Surrogate-model predictions for known or invented materials (not simulated directly)

Within ML-r2SCAN+D3, amorphous Si25Te75 (remark: a learned potential made the glass) is found to have an energy of formation (E<sub>form</sub>) of 0.04 eV atom⁻¹. amorphous silicon yttrium magnesium oxynitride (Si<sub>0.43</sub>Y<sub>0.3</sub>Mg<sub>0.27</sub>O<sub>0.98</sub>N<sub>0.4</sub>) was studied in ML-DFT-r2SCAN (remark: a learned potential made the glass), where its energy of formation (E<sub>form</sub>) equals -2.63 eV atom⁻¹. a-Se<sub>0.65</sub>Sb<sub>0.19</sub>Ga<sub>0.08</sub>Si<sub>0.08</sub> was studied in ML-r2SCAN+D3 (remark: a learned potential made the glass), where its energy of formation (E<sub>form</sub>) equals -0.31 eV atom⁻¹. Within ML-DFT-r2SCAN, amorphous aluminum titanium oxynitride (Ti/(Al+Ti) = 0.32, N/(N+O) = 0.35) (remark: a learned potential made the glass) is found to have an energy of formation (E<sub>form</sub>) of -2.37 eV atom⁻¹.